# Output of a DFT surrogate for materials that may not exist (not calculations)

Zn2TiIrO6 [P21/c] was studied in ML-r2SCAN+U, where its Pugh's ratio B/G equals 2.65. HfSnIn2 [C2/c] was studied in ML-r²SCAN, where its Pugh's ratio B/G equals 2.35. BiSe2 [P-3m1] was studied in ML-r2SCAN+rVV10, where its Pugh's ratio B/G equals 3.10. Within ML-r²SCAN, CaAg4In5 [P4/mmm] is found to have a Pugh's ratio B/G of 3.96. Ba4Ca4NiN4 [P1] was studied in ML-r2SCAN+rVV10, where its Pugh's ratio B/G equals 2.45. Within ML-r²SCAN, Au9GaGe2 [Pmmm] is found to have a Pugh's ratio B/G of 8.03. Ba2Sc6O11 [Pnnm] was studied in ML-r²SCAN, where its Pugh's ratio B/G equals 2.00. DyAlSi2Os2W [R-3] was studied in ML-r²SCAN, where its Pugh's ratio B/G equals 2.23. Within ML-r²SCAN, Ca2Pt3Au4 [Fmmm] is found to have a Pugh's ratio B/G of 3.10. Sc3NbO2C2 [P3m1] was studied in ML-r²SCAN, where its Pugh's ratio B/G equals 1.47. RbHTeO4 [P1] was studied in ML-r²SCAN, where its Pugh's ratio B/G equals 2.08. Within ML-r²SCAN, MgZrAuIn [R-3] is found to have a Pugh's ratio B/G of 2.51. Within ML-r²SCAN, Zr5Ag4Au [P4/mmm] is found to have a Pugh's ratio B/G of 2.92. K2WGeO6 [P42/mmc] was studied in ML-r²SCAN, where its Pugh's ratio B/G equals 1.57. Within ML-r²SCAN, VCoRh6 [P-6m2] is found to have a Pugh's ratio B/G of 2.19. Within ML-r²SCAN, Ga2GeN [Pm] is found to have a Pugh's ratio B/G of 1.71.